## glassy Si0.63Ca0.31Zr0.06O1.69
ML-r²SCAN+rVV10 results
remark: a learned potential made the glass
Young modulus: 70 GPa

## glassy In0.62Sr0.22Ga0.16O1.39
ML-r²SCAN+rVV10 results
remark: a learned potential made the glass
Young modulus: 89 GPa

## melt-quenched amorphous Co0.63Ni0.26Zr0.11
ML-DFT-r2SCAN results
remark: a learned potential made the glass; the modulus is about 15% above a fully relaxed glass's
Young modulus: 142 GPa

## amorphous La35As31Se16Te18
ML-r²SCAN+rVV10 results
remark: a learned potential made the glass
Young modulus: 42 GPa

## amorphous Al64Hf27Nb9 oxide
ML-r²SCAN+rVV10 results
remark: a learned potential made the glass
Young modulus: 150 GPa

## amorphous Ca21As14Ge65
ML-r²SCAN+rVV10 results
remark: a learned potential made the glass
Young modulus: 57 GPa

## glassy Ba0.37Se0.26As0.22Nb0.15
ML-r²SCAN+rVV10 results
remark: a learned potential made the glass
Young modulus: 31 GPa

## glassy Si0.46Zn0.31Hf0.23O1.69
ML-r²SCAN+rVV10 results
remark: a learned potential made the glass
Young modulus: 87 GPa

## glassy aluminum hafnium oxynitride (Al0.83Hf0.17O1.172N0.275)
ML-r²SCAN+rVV10 results
remark: a learned potential made the glass
Young modulus: 170 GPa

## glassy Se0.39Te0.34Al0.27
ML-r²SCAN+rVV10 results
remark: a learned potential made the glass
Young modulus: 24 GPa

## melt-quenched amorphous Co0.53B0.33W0.08Ta0.06
ML-DFT-r2SCAN results
remark: a learned potential made the glass; the modulus is about 15% above a fully relaxed glass's
Young modulus: 228 GPa

## amorphous Hf79Sn13Ge8 oxide
ML-r²SCAN+rVV10 results
remark: a learned potential made the glass
Young modulus: 140 GPa

## melt-quenched amorphous Zr0.53Ni0.4Fe0.07
ML-DFT-r2SCAN results
remark: a learned potential made the glass; the modulus is about 15% above a fully relaxed glass's
Young modulus: 81 GPa

## amorphous Si91B6La3 oxide
ML-r²SCAN+rVV10 results
remark: a learned potential made the glass
Young modulus: 62 GPa

## amorphous Ge77N18Ga5 oxide
ML-r²SCAN+rVV10 results
remark: a learned potential made the glass
Young modulus: 47 GPa

## glassy Si0.82Mg0.18
ML-r²SCAN+rVV10 results
remark: a learned potential made the glass
Young modulus: 86 GPa

## amorphous Nb53Zr47 oxide
ML-r²SCAN+rVV10 results
remark: a learned potential made the glass
Young modulus: 100 GPa

## glassy silicon-nitrogen-hydrogen (36 at.% Si, 38 at.% N and 26 at.% H, density 2.411 g/cm³)
ML-r²SCAN+rVV10 results
remark: a learned potential made the glass
Young modulus: 138 GPa

## melt-quenched amorphous Zr0.65W0.35 (density 2.279 g/cm³)
ML-r²SCAN+rVV10 results
remark: a learned potential made the glass
Young modulus: 96 GPa

## glassy S0.68Te0.18Ge0.14
ML-r²SCAN+rVV10 results
remark: a learned potential made the glass
Young modulus: 14 GPa

## glassy W0.61N0.23Ga0.16
ML-DFT-r2SCAN results
remark: a learned potential made the glass; the modulus is about 15% above a fully relaxed glass's
Young modulus: 192 GPa

## amorphous B68Ge27Si5 oxide
ML-r²SCAN+rVV10 results
remark: a learned potential made the glass
Young modulus: 31 GPa

## glassy La0.79Y0.12Ba0.09O1.45
ML-r²SCAN+rVV10 results
remark: a learned potential made the glass
Young modulus: 72 GPa

## glassy La0.48Zn0.37Ti0.15O1.39
ML-r²SCAN+rVV10 results
remark: a learned potential made the glass
Young modulus: 85 GPa